NbB (111) covered by Pb (111) / ML-r²SCAN+rVV10 (remark: this method failed a lab check) / ideal work of separation (W_sep): 1.86 J m⁻²
zinc blende-structured SiC (110) covered by Fe (110) / ML-r²SCAN+rVV10 (remark: this method failed a lab check) / ideal work of separation (W_sep): 3.82 J m⁻²
La₂SiO₅ (100) covered by Na (110) / ML-r²SCAN+rVV10 (remark: this method failed a lab check) / ideal work of separation (W_sep): 0.65 J m⁻²
Sr(111) on WO2(100) (tugarinovite structure) / ML-r²SCAN+rVV10 (remark: this method failed a lab check) / ideal work of separation (W_sep): 2.07 J m⁻²